Approximate values: calculated results with some random noise added.

If approximate r2SCAN is used for Mn_i migration in ZnTe (F-43m, #216, zinc-blende, q = +2, unpaired electrons: 5), the resulting 3D migration energy barrier Em is about 0.62 eV.
Our approximate HSE06 estimate of the relative energy (Ga site in bulk-like GaAs vs. main interface site) for silicon substituted for aluminum or gallium at the interface between Al0.25Ga0.75As and the GaAs(001) substrate (2D concentration of 1.56×10¹⁴ atoms per cm²) is about -0.04 eV.
As for the Mg–N complex (Mg_Al–N_O) in θ-Al2O3, the acceptor level (−1/0) above Ev with approximate r2SCAN comes out at 0.88 eV.
With the approximate HSE06 functional, the pairing energy (Fermi level at the host's own trapped hole's level, positive means attraction) for Al on La's site next to Sr on La's site in hexagonal La2O3 (P-3m1) (remark: the host may rearrange around Al_La–Sr_La(+1); the host may rearrange around Sr_La(+1)) works out to about 0.5 eV.
Approximate r2SCAN | S migration by the vacancy mechanism in Si (Fd-3m, diamond-cubic, on Si's site, paired with a vacancy of Si, charge 0) (remark: By r2SCAN's final energies the form with 2 unpaired electrons is 0.03 eV lower, but its own barrier failed a test; By HSE06's final energies the form with 2 unpaired electrons is 0.12 eV lower, but its own barrier failed a test) | 3D migration energy barrier Em | about 1.6 eV
For SrHf0.25Ti0.75O3/K0.5Ag0.5NbO3 (substrate: K0.5Ag0.5NbO3(001)) (remark: this method failed a lab check: barrier for electrons), we find the approximate dielectric-dependent hybrid + spin-orbit coupling conduction band offset of K0.5Ag0.5NbO3 with respect to SrHf0.25Ti0.75O3 to be -0.3 eV.
Using approximate r2SCAN, we find that the energy at the top of the highest solute-atom jump for vacancy-assisted diffusion of substitutional Ti on Hf sites in HfO2 (Pca21, #29, polar orthorhombic, q = -4) is 2.5 eV.
At the approximate r2SCAN level, the relative energy (Si site in bulk-like Si0.5Ge0.5 vs. main interface site) for In incorporated on Ge or Si sites at the boundary between the Si0.5Ge0.5 layer and the underlying Si(111) (2D concentration of 1.95×10¹⁴ atoms per cm²) (remark: the alloy is an ordered stand-in) is -0.01 eV.
We report the approximate HSE06 migration barrier along [0 0 1] for B_i migration in ordered Hf0.5Zr0.5O2 (Pc, #7, ordered ferroelectric, q = -1) as about 1.74 eV.
Result for Tl in place of Ge or Si at the interface of Ge on Si(111) (1.95×10¹⁴ per cm²), approximate r2SCAN level, energy at the substitutional site in the second Ge atomic layer relative to the main interface site: about 0.1 eV.
For the Cl–Na complex (Cl_Te–Na_Cd) in zinc-blende CdTe, the relative energy of the most stable configuration found at 5.44 Å separation (q = 0, closest pair set to zero) expected from approximate r2SCAN is about 0.57 eV.
